| compound | functional | remark | effective work function [eV] |
|---|---|---|---|
| interface between crystalline Ru3Ir and amorphous ZrO2 | ML-DFT-r2SCAN | a learned potential made the glass; this method failed a lab check | 4.67 |
| crystalline Ir3Bi on amorphous ZrO2 | ML-DFT-r2SCAN | a learned potential made the glass; this method failed a lab check | 4.65 |
| interface between AgBa and amorphous Al2O3 | ML-DFT-r2SCAN | a learned potential made the glass; this method failed a lab check | 3.26 |
| largely disordered AuTi on amorphous Al2O3 | ML-DFT-r2SCAN | a learned potential made the glass; this method failed a lab check | 4.02 |
| interface between crystalline Mo3Ta and amorphous Al2O3 | ML-DFT-r2SCAN | a learned potential made the glass; this method failed a lab check | 4.19 |
| ZrSi on amorphous ZrO2 with 4.5 O/nm² between them | ML-DFT-r2SCAN | a learned potential made the glass; this method failed a lab check | 3.76 |
| interface between Ru3Be and amorphous HfO2, with 2 O/nm² at the interface | ML-DFT-r2SCAN | a learned potential made the glass; this method failed a lab check | 4.46 |
| interface between La3Mo and amorphous Al2O3 | ML-DFT-r2SCAN | a learned potential made the glass; this method failed a lab check | 3.38 |
| interface between Cd3Pt and amorphous HfO2 | ML-DFT-r2SCAN | a learned potential made the glass; this method failed a lab check | 3.93 |
| interface between Au3Ru and amorphous Al2O3 | ML-DFT-r2SCAN | a learned potential made the glass; this method failed a lab check | 4.97 |
| interface between Ba3Al and amorphous Al2O3, with 7 O/nm² at the interface | ML-DFT-r2SCAN | a learned potential made the glass; this method failed a lab check | 3.18 |
| interface between largely disordered Hf3Mg and amorphous HfSiO4, with 7 O/nm² at the interface | ML-DFT-r2SCAN | a learned potential made the glass; this method failed a lab check | 3.67 |
| interface between HfSi and amorphous Al2O3, with 4.5 O/nm² at the interface | ML-DFT-r2SCAN | a learned potential made the glass; this method failed a lab check | 4.07 |
| interface between Pt3Sr and amorphous ZrO2 | ML-DFT-r2SCAN | a learned potential made the glass; this method failed a lab check | 4.00 |
| interface between Ba3Al and amorphous Al2O3 | ML-DFT-r2SCAN | a learned potential made the glass; this method failed a lab check | 3.23 |
| crystalline Nb3IrN4 on amorphous HfO2 with 4.5 O/nm² between them | ML-DFT-r2SCAN | a learned potential made the glass; this method failed a lab check | 4.92 |